PZnGa3 in Cmcm | ML-DFT (r2SCAN) | ħω_p: 4.90 eV
phosphorus in nickel at 500 K | ML-DFT (r2SCAN) | GB segregation free energy: -1.06 eV
lanthanum orthoborate (LaBO3) in Pm-3m, #221, (110)-oriented surface | an ML model of the study of adsorption in HSE06+D4 (starting from r2SCAN's structures) | HSE06-D4 adsorption energy of CO: -0.37 eV
Al0.75Ga0.25P/Al0.5625Ga0.4375As0.1875P0.8125, pseudomorphic on GaAs(001) | ML-HSE06+SOC (remark: this method failed a lab check) | barrier height for electrons going from the first layer to the second layer: 0.15 eV
CsNpNbO6 in Imma | ML-r2SCAN+D4 | formation energy from the elements: -2.92 eV atom⁻¹
Au2B2Ba in I4/mmm, #139 | ML-PBEsol+SOC | resistivity ρ at 300 K: 38.6 μΩ cm
ScVAl in R-3m, V and Al on each other's sites, charge: 0 | ML-DFT (r2SCAN) | site-exchange energy for two neighboring atoms: 0.90 eV
Pnma Co2Si(001) on P63mc BeO(0001)A | ML-r2SCAN+rVV10 with HSE06 band edges (remark: this method failed a lab check) | electron injection barrier: 5.10 eV
SbTe2 in C2/m, #12 | ML-r2SCAN+rVV10 (remark: without LO-TO splitting) | top zone-centre optical mode: 188 1/cm
Bi4H2OSr8 in I4/mmm, #139 | ML-r2SCAN+rVV10 | formation energy from the elements: -1.35 eV atom⁻¹
HoNi6Pt24Pb in Pm-3m | ML-DFT (r2SCAN) | bulk modulus B_0: 229 GPa
In4MgP4Te in Imm2, #44 | ML-r2SCAN+rVV10 | electron band mass: 0.109 m_0
Rh (111)/VN (001) interface | ML-r2SCAN+rVV10 (remark: this method failed a lab check) | work of separation: 2.73 J/m^2
CdPb2S3 in Pnma, #62, native Pb interstitial (Pb_i) | ML-hybrid DFT (HSE06) (remark: further charges may be stable) | (+/0) charge transition level above the VBM: 1.61 eV
Al (100) (Fm-3m)/Bi12SiO20 (110) (I23) interface, lattice match 2 | ML-r2SCAN+rVV10 with HSE06 band edges (remark: this method failed a lab check) | electron injection barrier: 0.94 eV
HgIn2Te3S in P212121 | ML-G0W0 with spin-orbit coupling | predicted band-gap energy: 1.16 eV
monolayer h-BN on MoSi2(110) | ML-r2SCAN+rVV10 with HSE06 band edges (remark: this method failed a lab check) | electron injection barrier: 2.61 eV
platinum diphosphide (PtP2) in Ama2, #40, migration of the P vacancy, path: the easiest | ML-HSE06 on a learned potential's paths | diffusion energy barrier: 1.72 eV
Ga2O5Zn2 in C222_1, #20 | ML-DFT (r2SCAN) (remark: without LO-TO splitting) | top zone-centre optical mode: 712 1/cm
amorphous Ta0.73Si0.21Zr0.06O2.36 | ML-r2SCAN with HSE06's shift (remark: a learned potential made the glass; this method failed a lab check) | predicted Tauc-plot optical bandgap: 4.83 eV
AlAu4Zn5 (02-1) in P-1, #2 | ML-DFT (r2SCAN) | electron work function: 4.64 eV
carborundum (SiC) in P6_3mc, #186, substitutional Sn impurity at the Si site (SnSi) | an ML model of the study of a defect (r2SCAN, against HSE06's band edges) (remark: further charges may be stable) | defect formation energy E_f (E_F at midgap, most favorable chemical potentials): 2.50 eV
Ac3Au4La3Rh4Sn4 in C2/m, #12 | ML-DFT (r2SCAN) | ħω_p: 2.52 eV
CoPd3Y4 in P-3m1, #164 | ML-DFT (r2SCAN) | bulk modulus B_0: 85 GPa
metallic silver (Ag), dilute Ru impurity | ML-DFT (r2SCAN) | solution enthalpy referenced to the pure solute element: 2.03 eV
Mg2NpSn (111) in P4/mmm, #123 | ML-DFT (r2SCAN) | specific surface energy: 0.96 J/m^2
Bi12NbO20 in I23, #197, Bi_Nb + Nb_Bi antisite pair, charge: 0 | ML-r2SCAN+U | site-exchange energy for two neighboring atoms: 0.59 eV
amorphous SiTiOx (Si:Ti = 81:19) | ML-DFT (r2SCAN) (remark: a learned potential made the glass) | predicted electronic gap counting tail states: 3.82 eV
amorphous Be0.6Hf0.4O1.4 gate dielectric on 4H-SiC | ML-r2SCAN with hybrid band edges (remark: a learned potential made the glass; this method failed a lab check) | barrier height for electrons going from the semiconductor to the insulator: 1.33 eV
Al5B6CoO18 in P-1, #2 | ML-DFT (r2SCAN) | hole effective mass m_h*: 6.1 m_0
Ba4SY2 in I4/mmm, #139 | ML-r2SCAN+rVV10 | bulk modulus B_0: 17.5 GPa
CuC4O2H4Br2 in C2/m | ML-r2SCAN+rVV10 | electron band mass: 14.3 m_0